Surrogate-model predictions

Nb (space group Im-3m), Sn migration by the vacancy mechanism, bcc, on Nb's site, paired with a vacancy of Nb
functional: ML-predicted r2SCAN
migration barrier: 1.08 eV

bixbyite Sc₂O₃ (space group Ia3̄, no. 206), Pd hopping between interstitial positions, q = +2
functional: surrogate HSE06
migration barrier: 1.83 eV